Within ML-r2SCAN+rVV10, Rb2KUSe4 (P2/m) is found to have a hole mass of 2.19 mₑ.
Cs2Ca4Si8O21 (P-1, no. 2) was studied in ML-r2SCAN, where its hole mass equals 16.4 mₑ.
the NbC (100)/SnO monolayer contact was studied in ML-r2SCAN+rVV10, where its ideal work of separation (unrelaxed) equals 0.66 J/m2.
Within ML-r2SCAN+rVV10, Ba2HfS4 (001) (I4/mmm)/BaTiO3 (110) (P4mm) (remark: this method failed a lab check) is found to have a work of separation (WoS) of 0.79 J/m2.
non-crystalline Sb25Sr14Te61 was studied in ML-r2SCAN (remark: a learned potential made the glass), where its low-frequency dielectric constant equals 34.1.
Within ML-r2SCAN, a Pd3Cu13(160) slab (Amm2, no. 38) is found to have a vacuum work function of 4.77 eV.
Within ML-r2SCAN+rVV10, C8H9F2N3O4 (P2_1, no. 4) is found to have a modulus of rigidity of 6.9 GPa.
Within ML-r2SCAN, ordered MgRuSn0.5Ge0.5 (P4mm, no. 99) is found to have a bare plasma frequency ωpl of 2.57 eV.
Within ML-r2SCAN+rVV10 with HSE06 band edges, Ba (110) on a BaO-ended cubic perovskite-type BaZrO3 (001) substrate is found to have an n-type Schottky barrier height of 0.25 eV.
Within ML-r2SCAN+rVV10 with HSE06 band edges, P63/mmc LiNbO2(0001) on P-3c1 Mg4Ta2O9(0001) is found to have an Ev(LiNbO2) - Ev(Mg4Ta2O9) of 3.99 eV.
amorphous Sb45Si17Te38 was studied in ML-r2SCAN+rVV10 (remark: a learned potential made the glass), where its density ρ equals 5.39 g cm⁻³.
VAu2CrO6 (P2/m, no. 10) was studied in ML-r2SCAN+U, where its predicted electronic band gap equals 0.15 eV.
The (211) surface of ScIn2 (Fd-3m) was studied in ML-r2SCAN, where its surface energy σ equals 0.80 J/m2.
The (012) surface of KSrPS4 (Pnma) (from the bulk band edges) was studied in ML-r2SCAN+rVV10, where its ionization potential (IP) equals 5.16 eV.
Within ML-r2SCAN+rVV10, Cu (001) on a C-ended tungsten carbide-type MoC (0001) substrate (remark: this method failed a lab check) is found to have an interfacial cleavage energy of 4.79 J/m2.
YZn (100) (Pm-3m) deposited on GeO2 (100) (P4_2/mnm) was studied in ML-r2SCAN+rVV10 with HSE06 band edges (remark: this method failed a lab check), where its n-type Schottky barrier height equals -0.31 eV.